Estimated by a model fitted to DFT

crystal; system; functional; result
m-HfO2; calcium atom occupying a hafnium site next to iron at a hafnium site; estimated HSE06; binding energy of the -3 complex -0.24 eV
β-Ga2O3; complex of Ge replacing a Ga atom and Zn replacing a Ga atom; estimated HSE06; binding energy evaluated at mid-gap 0.52 eV
3C-SiC; I at a C site next to a Cr_i interstitial; ML-predicted HSE06; binding energy (positive if they attract) (between neutral defects) 0.73 eV
wurtzite GaN; Be_i-Fe_i complex; surrogate HSE06; pair binding energy (Be_i(+2) + Fe_i(0) + 2 e⁻ → Be_i–Fe_i(0)) 0.6 eV
α-Al2O3; substitutional Hf on the Al site paired with the S-on-O substitution at nearest-neighbour distance; surrogate HSE06; binding energy for E_F pinned at the valence band's top -1.2 eV
hexagonal La2O3; Cl substituting for O with one F atom in place of a host O atom as its nearest neighbour; ML-HSE06; binding energy (positive if they attract) (Cl_O(0) + F_O(0) → Cl_O–F_O(0)) 0.35 eV